In place of calculations or measurements, all entries below give a machine-learned model's estimate of what the named method would yield. Some random noise has been added.

With exchange and correlation described by ML-predicted r2SCAN, the interface segregation energy for Be at a site normally held by Si at the interface that Si(110) forms with NiP3 (relaxed from COD 1526484) (remark: an idealized interface) is about -1.9 eV.
Turning to interstitial H at the interface of VGe2 on Si(110) (remark: an idealized interface), the ML-predicted r2SCAN segregation energy per dopant atom amounts to about -1.6 eV.
Estimated pairwise binding energy for a pair of adjacent defects in ZnS comprising B substituting for Zn and F at a site normally held by S (remark: all defects neutral) (ML-predicted HSE06): 0.7 eV.
The ML-predicted HSE06 prediction for the pair binding energy (neutral charge states, negative if unbound) of the 1NN complex of Br substituting for O with the vanadium-on-Ga substitution in β-Ga2O3 is about -1.5 eV.
When Pt(001) bonded to Hf-ended orthorhombic perovskite-type SrHfO3(010) with 7.5e14 atoms/cm² of N in between (remark: not checked against measurements) is treated with ML-predicted r2SCAN, the relaxed work of separation (impurity left on the energetically preferred surface) is 0.3 J/m2.
In ML-predicted HSE06, the binding energy associated with the As monovacancy and a single Li atom replacing B on neighbouring sites in BAs (remark: all defects neutral) is 2.6 eV.
ML-predicted HSE06 binding energy (neutral pair relative to its separate neutral parts, positive if bound) for interstitial Ru and one Cu atom in an interstitial position side by side in GeO2 (P3121): 0.8 eV.
The ML-predicted HSE06 number for the defect-pair binding energy of the nearest-neighbour pair of Zr substituting for Ge and a single Hf atom replacing Ge in SiGe (remark: all defects neutral) is about 0.46 eV.
